Learned estimates of DFT results for materials that may not exist

| formula | theory | remark | ideal work of separation [J m⁻²] |
|---|---|---|---|
| cubic RbCaF3(100)/rhombohedral Ga2O3(0001) stack | ML-r²SCAN+rVV10 | this method failed a lab check | 1.3 |
| tetragonal Mo5Si3(110)/rock-salt MgO(100) stack | ML-r²SCAN+rVV10 | this method failed a lab check | 1.0 |
| monoclinic SrAl4O7(100)/L12 NbIr3(100) stack, lattice match 2 | ML-r²SCAN+rVV10 | this method failed a lab check | 1.8 |
| monoclinic Ga2O3(100)/orthorhombic Ca2Si(001) stack | ML-r²SCAN+rVV10 | this method failed a lab check | 1.2 |
| rock-salt LiF(100)/perovskite CaSnO3(100) stack | ML-r²SCAN+rVV10 | this method failed a lab check | 0.7 |
| orthorhombic Pd3B(010)/hexagonal SrAg5(0001) stack | ML-r²SCAN+rVV10 | this method failed a lab check | 2.7 |
| P21/c Co2Al9(001) on P41212 SiO2(101) | ML-r²SCAN+rVV10 | this method failed a lab check | 2.4 |
| Im-3m K(110) on P-4m2 Si3Ge(112) [diamond structure (110)] | ML-r²SCAN+rVV10 | this method failed a lab check | 1.2 |